Crystal; Symmetry; Case; Functional; Remark; Formation energy with the Fermi level at midgap [eV]
Cd2GeSnP4; I-4; Ge on Cd's site, in the growth that favours it most; ML-r2SCAN+rVV10 with HSE06 band edges; further charges may be stable; 1.03
WS2; P63/mmc; interstitial H, in the growth that favours it most; ML-r2SCAN+rVV10 with HSE06 band edges; further charges may be stable; 2.25
Tl2Cd27Be6S35; P1; point defect H_{i}, growth conditions giving the lowest defect formation energy; ML-r2SCAN+rVV10 with HSE06 band edges; further charges may be stable; 0.79
CuGa3As2Se2; P-4m2; point defect Hf_{Ga}, growth conditions giving the lowest defect formation energy; ML-r2SCAN with HSE06 band edges; further charges may be stable; 1.66
BeCN2; I-42d; point defect H_{i}, growth conditions giving the lowest defect formation energy; ML-r2SCAN with HSE06 band edges; further charges may be stable; 2.21
Ba2Si5N8; Pmn21; point defect O_{N}, growth conditions giving the lowest defect formation energy; ML-r2SCAN with HSE06 band edges; further charges may be stable; 0.24
strontium tungstate; I41/a; point defect F_{O}, growth conditions giving the lowest defect formation energy; ML-r2SCAN with HSE06 band edges; further charges may be stable; 0.62
RbZnPuTe3; Cmcm; point defect Al_{Te}, growth conditions giving the lowest defect formation energy; ML-r2SCAN+rVV10 with HSE06 band edges; further charges may be stable; 2.67
MgCdGe2As4; I-4; Al on Mg's site, in the growth that favours it most; ML-r2SCAN+rVV10 with HSE06 band edges; further charges may be stable; 0.25
mercuric iodate; P21; point defect Vac_{O}, growth conditions giving the lowest defect formation energy; ML-r2SCAN with HSE06 band edges; further charges may be stable; 1.08
CdAlAsSe; Pmn21; point defect Al_{i}, growth conditions giving the lowest defect formation energy; ML-r2SCAN with HSE06 band edges; further charges may be stable; 2.87
NaCuTiS3; Pnma; point defect Te_{S}, growth conditions giving the lowest defect formation energy; ML-r2SCAN with HSE06 band edges; further charges may be stable; 0.56
AgCd2InS4; Pmn21; point defect In_{Ag}, growth conditions giving the lowest defect formation energy; ML-r2SCAN with HSE06 band edges; further charges may be stable; 0.22
BaTe2F10; C2/c; point defect La_{Ba}, growth conditions giving the lowest defect formation energy; ML-r2SCAN+rVV10 with HSE06 band edges; further charges may be stable; 0.70
Ta2O5; Cm; F on O's site, in the growth that favours it most; ML-r2SCAN with HSE06 band edges; further charges may be stable; -0.91
Cu2ZnGeSe2S2; Pmn21; point defect Ga_{Zn}, growth conditions giving the lowest defect formation energy; ML-r2SCAN with HSE06 band edges; further charges may be stable; 0.62